AgScO₂(0001) (R3̄m) contacted by Nb(110) (Im3̄m)
functional: ML-r²SCAN+rVV10 with HSE06 band edges
remark: this method failed a lab check
φ_Bn: 1.75 eV